Estimated by a model fitted to DFT

Within ML-predicted r²SCAN+rVV10, cubic YB12(110) on cubic Cs2PtCl6(110) (remark: this method failed a lab check: work of separation) is found to have a work of separation of 1.31 J/m². cubic Ir(111) on rhombohedral Ba2PCl(0001) was studied in ML-predicted r²SCAN+rVV10 (remark: this method failed a lab check: work of separation), where its work of separation equals 0.92 J/m². cubic ScPd3(110) on monoclinic Al2O3(100) was studied in ML-predicted r²SCAN+rVV10 (remark: this method failed a lab check: work of separation), where its work of separation equals 1.1 J/m². hexagonal SrAg5(0001) on cubic Rb2Se(111) was studied in ML-predicted r²SCAN+rVV10 (remark: this method failed a lab check: work of separation), where its work of separation equals 0.5 J/m².